Compound, Space group, Functional, Hole mass [m_e]
C12H11ClN2O, "P21, no. 4", ML-r²SCAN+rVV10, 8